## CsV₂OSe₂ in Imm2
ML-r²SCAN results
absorptive part ε_2 of the interband dielectric function averaged from 800 to 2500 nm: 0.4

## Sr₂TiGa in P4/mmm
ML-r²SCAN results
absorptive part ε_2 of the interband dielectric function averaged from 800 to 2500 nm: 29.3

## AuSe₃ in Pmm2
ML-r2SCAN+rVV10 results
absorptive part ε_2 of the interband dielectric function averaged from 800 to 2500 nm: 12.7

## Ru₃Zn in P6̄m2
ML-r²SCAN results
absorptive part ε_2 of the interband dielectric function averaged from 800 to 2500 nm: 59.7

## ScPt₆Al₂ in P3̄m1
ML-r²SCAN results
absorptive part ε_2 of the interband dielectric function averaged from 800 to 2500 nm: 33.4

## CaNb12As3Pd5C12 in P-62m
ML-r²SCAN results
absorptive part ε_2 of the interband dielectric function averaged from 800 to 2500 nm: 36.6

## Ca₂FRh in Amm2
ML-r2SCAN+rVV10 results
absorptive part ε_2 of the interband dielectric function averaged from 800 to 2500 nm: 13.8

## Pt₃Ge in I4/mcm
ML-r²SCAN results
absorptive part ε_2 of the interband dielectric function averaged from 800 to 2500 nm: 33.3